Predictions of a model fitted to DFT.

Calculations on amorphous Y49As45Ti6 oxide with ML-HSE06 hybrid DFT (remark: a learned potential made the glass) yield an estimated electronic gap counting tail states of 4.80 eV.